# Estimates from a network trained on simulations for known or invented materials

ML-DFT-HSE06 run on Ga3ZnON3 (P1, no. 1), substitutional boron on the nitrogen site (remark: further charges may be stable) finished: (0/+) CTL above the VBM = 0.99 eV